Estimated by a model fitted to DFT

wurtzite GaN (P63mc), nearest-neighbor pair of a chlorine interstitial and substitutional sulfur on the nitrogen sublattice
functional: surrogate HSE06
remark: shallow levels aren't counted
ε(+1/0) − E_V: 1.96 eV

SiO2, N interstitial in the +1 charge state, α-quartz
functional: ML-predicted r2SCAN
migration energy: 1.48 eV

zinc-blende InP, Ge on In's site next to Zr on In's site
functional: estimated HSE06
binding energy (Fermi level at the valence band's top): -0.29 eV

tetragonal SrTiO3, silicon on the strontium site paired with an extra, interstitial titanium atom
functional: surrogate HSE06
remark: shallow levels aren't counted
+4/+3 level relative to the VBM: 2.82 eV

monoclinic HfO2 (P21/c), phosphorus substituting for oxygen paired with a nitrogen atom at an interstitial site
functional: surrogate HSE06
E_B (neutral): 2.24 eV

C, interstitially diffusing B carrying total charge -2, diamond-cubic
functional: estimated r2SCAN
rate-limiting migration barrier: 2.92 eV

fluorite CaF2, B_Ca-Cl_F pair
functional: ML-predicted HSE06
remark: shallow levels aren't counted
(-2/-3) level measured from the valence band maximum: 9.4 eV

m-ZrO2, Mn interstitial as a nearest neighbour of a single N atom replacing O
functional: ML-estimated HSE06
remark: shallow levels aren't counted
(0/-1) level measured from the valence band maximum: 4 eV

sinoite (Si2N2O), As on O's site next to Zr on Si's site
functional: ML-HSE06
energy gain upon As_O(+2) + Zr_Si(0) + h⁺ → As_O–Zr_Si(+3): 1.8 eV

2H-WS2 (P63/mmc), Ta in place of one W atom paired with a Ti_W substitution
functional: surrogate HSE06
remark: shallow levels aren't counted
E(-2/-3) − E_VBM: 1.24 eV

hexagonal BN, Y on B's site next to a vacancy of N
functional: ML-HSE06
remark: shallow levels aren't counted
energy of the +1/0 transition above the valence band top: 2.89 eV

In2O3 (Ia-3), vacancy-assisted Re on In sites (with V_In) carrying total charge +1, bixbyite
functional: ML-predicted HSE06
rate-limiting migration barrier: 3.37 eV

ZrSiO4 (I41/amd), migration of interstitial sulfur, zircon-type, charge -2
functional: estimated r2SCAN
migration barrier: 0.34 eV

bixbyite Y2O3, complex of B on the Y sublattice and the Ti_Y substitutional defect at nearest-neighbour separation
functional: ML-estimated HSE06
binding energy with pair and constituents neutral: 0.54 eV

4H-SiC (P63mc), Si on C's site next to vanadium (V, which isn't a vacancy) on C's site
functional: estimated HSE06
E_b for Si_C (q = +1) + vanadium_C (q = +2) ⇌ (Si_C-vanadium_C) (q = +3) (isolated defects minus complex): 0.29 eV

Hf0.5Zr0.5O2 in hafnia's polar orthorhombic form, with Hf and Zr in alternate (001) planes, Ag in place of one Zr atom paired with substitutional Ba on the Hf sublattice
functional: ML-predicted HSE06
remark: shallow levels aren't counted
ε(+1/0) referenced to the valence band edge: 0.57 eV